Output of a DFT surrogate for materials that may not exist

compound  method  remark  unrelaxed work of separation [J/m²]
crystalline MoTi on amorphous HfSiO4  ML-r2SCAN  a learned potential made the glass  2.78
crystalline WAlN<sub>2</sub>/amorphous HfSiO<sub>4</sub> interface  ML-r2SCAN  a learned potential made the glass  1.87
Au<sub>3</sub>Ba/amorphous HfSiO<sub>4</sub> interface  ML-r2SCAN  a learned potential made the glass  1.28
SrRh/amorphous ZrO<sub>2</sub> interface  ML-r2SCAN  a learned potential made the glass  2.56
Sb3Mo on amorphous ZrO2  ML-r2SCAN  a learned potential made the glass  0.29
Re<sub>3</sub>Pt/amorphous HfO<sub>2</sub> interface  ML-r2SCAN  a learned potential made the glass  2.26
Ti<sub>3</sub>W/amorphous SiO<sub>2</sub> interface  ML-r2SCAN  a learned potential made the glass  3.25
crystalline Zr<sub>3</sub>Mo/amorphous Al<sub>2</sub>O<sub>3</sub> interface  ML-r2SCAN  a learned potential made the glass  3.84
Rh3Ru on amorphous SiO2  ML-r2SCAN  a learned potential made the glass  0.65
Ta<sub>3</sub>Ca/amorphous HfSiO<sub>4</sub> interface  ML-r2SCAN  a learned potential made the glass  2.18
Be<sub>3</sub>Sb/amorphous Al<sub>2</sub>O<sub>3</sub> interface  ML-r2SCAN  a learned potential made the glass  1.81
Sn<sub>3</sub>Zn/amorphous ZrO<sub>2</sub> interface  ML-r2SCAN  a learned potential made the glass  0.54